NaSrBr₂Cl in Cmcm; ML-r2SCAN + spin-orbit coupling; SOC-induced spin-splitting parameter α (conduction band): 0.000 eV Å
YInGeO₅ in C2/c; ML-r2SCAN + spin-orbit coupling; SOC-induced spin-splitting parameter α (conduction band): 0.000 eV Å